Surrogate-model predictions for real and hypothetical materials:

According to ML-r2SCAN+rVV10, CoSi2Bi (space group P2_1/m) has an estimated E_gap of 0.00 eV.
According to ML-r2SCAN+rVV10, TiIrSe4 (space group P2/m) has an estimated E_gap of 0.00 eV.